Surrogate-model predictions

BaCO$_{3}$(001)/MgPSe$_{3}$(0001) interface by ML-estimated r2SCAN+rVV10 => work of interfacial separation 0.3 J/m²